MgRu2Ti8 (space group C2/m); ML-DFT-r2SCAN; density 5.58 g/cm3
Hf₁₁Cr₁₆I₆ (space group P42₁2, No. 90); ML-r2SCAN+rVV10; density 9.4 g/cm3
AgCuHfSe₃ (space group P2₁/m, No. 11); ML-DFT-r2SCAN; density 7.38 g/cm3
Th₄Au₄ZnPb (space group P4/m, No. 83); ML-DFT-r2SCAN; density 13.3 g/cm3